Values estimated by a neural network for possibly hypothetical materials:

Q: What does an ML model of a dielectric-dependent hybrid + spin-orbit coupling give for the SrSn₀.₇₅Zr₀.₂₅O₃–PbSn₀.₂₅Zr₀.₇₅O₃ heterointerface (substrate: SrTiO₃(001)) (remark: this method failed a lab check)?
A: The hole barrier from the first layer into the second is -1.4 eV.

Task: estimate the ML model of a dielectric-dependent hybrid + spin-orbit coupling result for KNbO3/SrGeO3 on KTaO3(001) (remark: this method failed a lab check).
Answer: hole barrier from the first layer into the second -0.2 eV

Task: estimate the ML model of a dielectric-dependent hybrid + spin-orbit coupling result for the YLu₀.₇₅Al₀.₂₅O₃–KSb₀.₇₅Ta₀.₂₅O₃ heterointerface (substrate: SrHf₀.₇₅Ti₀.₂₅O₃(001)) (remark: this method failed a lab check).
Answer: hole barrier from the first layer into the second 0.7 eV

Q: What does an ML model of a dielectric-dependent hybrid + spin-orbit coupling give for the NaNbO₃–LaLu₀.₂₅Sc₀.₇₅O₃ heterointerface (substrate: GdScO₃(001)) (remark: this method failed a lab check)?
A: The hole barrier from the first layer into the second is -0.3 eV.